Estimates, from a fitted model

# ML-estimated volume per atom V₀ [Å³]; ML-estimated Debye temperature [K]; ML-estimated Young's modulus [GPa]
ClH9INSn7 20, 160, 18.6
Co5H22P6N2O22 9.5, 420, 53
Al2ZnTe2S2O14 12.4, 400, 90
Na0.8K0.2DyNiWO6 11.6, 430, 174
AgSbC2Br2N2F6 18.9, 140, 12.4
Sr4.6Nb0.4Ge3 31, 220, 57
BaHgGeSe3.9S0.1 29, 170, 39.2
barium zinc lithium phosphide Ba3Zn2Li2P4 24, 310, 81
Pb2BeF6 14.2, 220, 48.1
LaBMo3O12 14.2, 340, 69
triclinic yttrium nickel cobalt iodide Y6Ni0.97Co0.03I10 (P-1, triclinic) 36, 150, 29.9
EuSeF 19.6, 250, 83
WPONCl6 25, 150, 15.5
intermetallic ScMoAl 17.8, 410, 160
tetragonal Ba3Y2Ag2Se2O5 (I4/mmm, tetragonal) 19.3, 280, 101
ZnCoPF 13.0, 390, 137
Be2Mn2SF6 12.8, 420, 78
strontium platinum nickel hydride SrPtNiH4 10.8, 290, 80
MoAs2Se7 26, 170, 30.9
indium silver telluride In2AgTe4 33, 160, 35.9
SrGe2B4TeS10 22, 270, 41.4
CoC5BrO5 18.5, 240, 20.6
Mn2CrO4 (I4/mmm) 10.9, 490, 140
strontium indium oxide Sr6In10O21 13.5, 400, 160